aluminium, dilute-limit Zn incorporation | ML-r²SCAN | solution energy relative to the elemental solute: 0.18 eV
amorphous tantalum silicon aluminum oxynitride (Ta₀.₅₈Si₀.₃₃Al₀.₀₉O₁.₉₈₆N₀.₁₇₃) | ML-HSE06 (remark: a learned potential made the glass) | estimated Eg (with band tails): 4.16 eV
Bi2Te2S (space group R-3m) | ML-r²SCAN (remark: without LO-TO splitting) | highest-frequency Γ mode without LO–TO splitting: 200 cm⁻¹
Cd₃Te₂Se (space group No. 9), As substituting for Se | ML-r2SCAN+rVV10 with HSE06 band edges (remark: further charges may be stable) | ε(0/-) − Ev: 0.30 eV
C₃H₈CaNO₇P (space group No. 4) | ML-r2SCAN+rVV10 | shear elastic modulus: 18.9 GPa
Ti₃PbO₈ (space group No. 10) | ML-r2SCAN, quasi-harmonic to first order | r²SCAN orientation-averaged coefficient of linear thermal expansion at room temperature: 7.3 ×10⁻⁶ K⁻¹
C₁₁H₉Cl₂NO₆ (space group No. 2) | ML-r2SCAN+rVV10 | bulk modulus K: 15.8 GPa
Zr₂Pd/6H-SiC(0001) | ML-r2SCAN with HSE06 band edges (remark: this method failed a lab check) | Schottky barrier Φn: 0.87 eV
strontium monotelluride (space group No. 225), Bi substituting for Te, in the growth that favours it most | ML-r2SCAN+rVV10 with HSE06 band edges (remark: further charges may be stable) | formation energy ΔEf with the Fermi level at the center of the bandgap: 0.68 eV
(110)-oriented Mn₁₆Hf₆Si₇ surface (space group No. 225) | ML-r²SCAN | r²SCAN adsorption energy of O: -3.14 eV
crystalline Nb₃HfC₄ on an amorphous HfSiO₄ substrate, with 7 O/nm² at the interface | ML-r²SCAN (remark: a learned potential made the glass) | work of adhesion Wad for rigid separation: 1.50 J/m2
Mg(0001) on In2O3(110) (bixbyite structure) | ML-r2SCAN+rVV10 (remark: this method failed a lab check) | work of separation W_sep: 2.02 J/m2
Ni₄Al₃₃Nb₁₂Np₃Y₁₁ (space group No. 139) | ML-PBEsol | bulk resistivity at room temperature: 100 μΩ·cm
Ca₅As₈ (space group No. 12), Ca vacancy (V(Ca)) diffusion, ion charge: 2, path: the easiest | ML-r2SCAN+rVV10 on a learned potential's paths | migration barrier Em: 1.24 eV
a-Ta₀.₅₈Sc₀.₄₂Ox | ML-r2SCAN with HSE06's shift (remark: a learned potential made the glass; this method failed a lab check) | estimated Tauc band gap: 4.84 eV
anti-K2NiF4-type K₄OBr₂ | ML-r2SCAN+rVV10 (remark: without LO-TO splitting) | highest-frequency Γ mode without LO–TO splitting: 290 cm⁻¹
CoEuTeO₆ (space group No. 2) | ML-HSE06 | high-frequency relative permittivity: 4.22
InZn₂Sc₃ (space group No. 123), neutral Sc monovacancy, Sc-rich | ML-r²SCAN | energy of formation: 1.84 eV
silver indium disulfide (space group No. 122), S-on-In antisite, in the growth that favours it most | ML-r2SCAN with HSE06 band edges (remark: further charges may be stable) | formation energy ΔEf with the Fermi level at the center of the bandgap: 2.31 eV
amorphous Bi₀.₆₃Si₀.₁₉Ti₀.₁₈ alloy | ML-r²SCAN (remark: a learned potential made the glass) | density ρ: 7.68 g/cc
TiCd₂SiAs₄ (space group No. 64) | ML-r2SCAN+rVV10 | effective mass of holes: 0.47 m_0
BaI₂(100) [Pnma]/InTaO₄(110) [P2/c] heterostructure | ML-r2SCAN+rVV10 with HSE06 band edges | valence band offset of the film with respect to the substrate: 1.79 eV
Ca2Ga2Al (space group C2/m) | ML-r²SCAN | bulk modulus K: 48.8 GPa
In₃₂Sc₁₅EuO₇₂ (space group No. 143) | ML-r²SCAN | estimated energy gap: 1.19 eV
SrBa₅S₆ (space group No. 12), S monovacancy | ML-DD-RSH-CAM (remark: further charges may be stable) | ε(+/0) − Ev: 3.52 eV
BiAlO3/NaTa0.5Sb0.5O3 on SrZr0.5Hf0.5O3(001) | an ML model of a dielectric-dependent hybrid + spin-orbit coupling (remark: this method failed a lab check) | conduction band offset of the second layer with respect to the first layer: 1.02 eV
Mg4Zn5Ag6Sb15Ir10 (space group I4/mmm) | ML-HSE06 | estimated energy gap: 0.00 eV
BiAl₂S (space group No. 123) | ML-r2SCAN+rVV10 | shear elastic modulus: 28.8 GPa
CeNaP₂O₇ (space group No. 62) | ML-r²SCAN | bulk modulus K: 68 GPa
W₇Mg₂₁CeN₃₀ (space group No. 71) | ML-r²SCAN | bulk modulus K: 174 GPa
C₁₀H₁₁IO₂ (space group No. 4) | ML-r2SCAN+rVV10 | effective mass of holes: 6.8 m_0
monolayer SnO on Y(10-10) | ML-r2SCAN+rVV10 with HSE06 band edges (remark: this method failed a lab check) | Schottky barrier Φn: 1.75 eV